crystal & symmetry & case & functional & remark & result \\
\hline
tetragonal Ba$_3$In$_2$O$_6$(001) grown on rhombohedral Al$_2$O$_3$(0001) & - & - & ML-r2SCAN+rVV10 with HSE06 band edges & - & valence band offset ΔE$_v$ (positive if lower in the substrate) 1.1 eV \\
In$_x$Ga$_{1-x}$Sb (x = 0.125)/In$_x$Al$_{1-x}$Sb (x = 0.5625) heterojunction, pseudomorphic on GaAs(110) & - & - & ML-HSE06+SOC & this method failed a lab check & conduction band offset ΔE$_c$ (positive if lower in the first layer) -0.1 eV \\
tetragonal MoO$_2$(001)/trigonal CaMg$_2$Bi$_2$(0001) contact & - & - & ML-r2SCAN+rVV10 with HSE06 band edges & this method failed a lab check & n-type barrier height 1.1 eV \\
BaGa$_2$Se$_4$ & Cccm & Si replacing Ga & ML-HSE06 hybrid DFT & further charges may be stable & E(+1/0) - E$_{VBM}$ 2.5 eV \\